Surrogate-model predictions

crystal  space group  case  method  remark  result
zinc-blende GaP  F-43m  Li on Ga's site next to a vacancy of P  ML-estimated HSE06  shallow levels aren't counted  transition level above valence band (-1/-2) 1.88 eV
monoclinic HfO2  -  nearest-neighbor pair of Mn at a Hf site and substitutional Ca on the Hf sublattice  estimated HSE06  -  complex binding energy with E_F at the conduction band's bottom -1.19 eV
wurtzite GaN  -  Mo substituting for Ga directly beside P on the Ga sublattice  ML-estimated HSE06  shallow levels aren't counted  energy of the +1/0 transition above the valence band top 3 eV
rhombohedral LaAlO3  -  Mo on interstitial sites in charge state +4  surrogate HSE06  -  activation energy for migration 2.25 eV
rutile SnO2  -  Sb on Sn's site next to interstitial N  ML-HSE06  shallow levels aren't counted  ε(+1/0) above the valence band maximum 1.92 eV
Y3Al5O12  -  Mo interstitial in charge state +3, garnet  ML-estimated r2SCAN  -  energy barrier for diffusion (excluding formation) 1.42 eV
zinc-blende InP  -  1NN complex of Zn at a site normally held by In with an extra K atom between lattice sites  surrogate HSE06  -  reaction energy gain for Zn_In(-1) + K_i(+1) → Zn_In–K_i(0) 0.46 eV
4H-SiC  P63mc  Be on C's site next to interstitial Cu  ML-HSE06  -  neutral binding energy 3.54 eV
SiGe, ordered as zinc blende (the real alloy is random)  -  Sn on Si's site next to interstitial Be  surrogate HSE06  shallow levels aren't counted  +2/0 level, VBM-referenced 0.33 eV
beta-Si3N4  P63/m  first-neighbour pair formed by the Mn interstitial and one H atom in an interstitial position  surrogate HSE06  shallow levels aren't counted  +2/+1 level, VBM-referenced 1.71 eV
HfZrO4  Pc  B_Zr-Sc_Hf pair, an ordered alloy  ML-HSE06  shallow levels aren't counted  position of the +1/0 level above the VBM 0.69 eV
wurtzite ZnO  -  Y on the Zn sublattice next to substitutional Ga on the Zn site  ML-HSE06  -  binding energy for E_F pinned at mid-gap -0.43 eV
sapphire (Al2O3)  -  Mg atom occupying an Al site beside an Ag_Al substitution  estimated HSE06  shallow levels aren't counted  transition level for +1/0 relative to the VBM 0.47 eV
wurtzite BeO  -  interstitial Ni with Be on the O sublattice as its nearest neighbour  estimated HSE06  -  binding energy (positive if they attract) (between neutral defects) 3.55 eV
2H-AlN  -  nearest-neighbour configuration of one C atom in an interstitial position and Mn on the Al sublattice  ML-HSE06  shallow levels aren't counted  +3/+2 thermodynamic level (from VBM) 0.99 eV
zinc-blende GaAs  F-43m  Mn at an interstitial site immediately neighbouring P at a site normally held by Ga  surrogate HSE06  -  energy released by the reaction P_Ga(+2) + Mn_i(+1) → P_Ga–Mn_i(+3) -0.47 eV
monoclinic ZrO2  -  Ta on Zr's site next to interstitial Mn  ML-predicted HSE06  -  binding energy with the Fermi level at mid-gap -0.12 eV
ZrSiO4  I41/amd  Ca on Si's site next to Y on Si's site  surrogate HSE06  -  equilibrium binding energy at the valence band's top -0.36 eV
c-BN  -  1NN complex of W occupying one B site with a single Cu atom replacing B  ML-predicted HSE06  shallow levels aren't counted  position of the -1/-2 level above the VBM 5.47 eV
zinc-blende CdTe  -  Sb interstitial in charge state +1  estimated r2SCAN  -  kinetic barrier to long-range diffusion 0.58 eV
diamond  -  Bi_C-H_C complex  surrogate HSE06  shallow levels aren't counted  transition level for 0/-2 relative to the VBM 3.46 eV
A-La2O3  -  nearest-neighbour configuration of a single P atom replacing O and Ca on the La sublattice  ML-predicted HSE06  -  complex binding energy for total charge -2 0.09 eV
ZnTe  -  interstitially diffusing He carrying total charge 0, zinc-blende  ML-r2SCAN  -  migration barrier 0.62 eV
In2O3  Ia-3  Ni migration by the interstitial mechanism, bixbyite, charge +3  estimated HSE06  -  diffusion barrier 1.1 eV